Estimated by a model fitted to DFT

Within ML-estimated HSE06, Cd occupying one Al site and Se on the O sublattice side by side in theta-Al2O3 is found to have a reaction energy gain for Cd_Al(+1) + Se_O(+3) → Cd_Al–Se_O(+4) of 2.19 eV.
A complex of one Cr atom in an interstitial position and the Cu_i defect at nearest-neighbour separation in monoclinic HfO2 (P21/c) was studied in ML-HSE06, where its fixed-charge binding energy for Cr_i(+2) + Cu_i(+1) → Cr_i–Cu_i(+3) equals 0.03 eV.